Machine-learning estimates, not calculations

1. SrBiO₃(011) with a SrMg(110) overlayer: ML-predicted r2SCAN+rVV10 (remark: this method failed a lab check: work of separation) ideal work of separation 3.64 J m⁻²
2. PaAs₂(001) with a Pd₂₀Te₇(112̄0) overlayer: ML-predicted r2SCAN+rVV10 ideal work of separation 1.71 J m⁻²
3. R-3m RbSmO2(0001) on P63mc InN(11-20): ML-predicted r2SCAN+rVV10 ideal work of separation 0.53 J m⁻²
4. P-6m2 WC(11-20) on Pm-3m MgPd(111): ML-predicted r2SCAN+rVV10 ideal work of separation 3.17 J m⁻²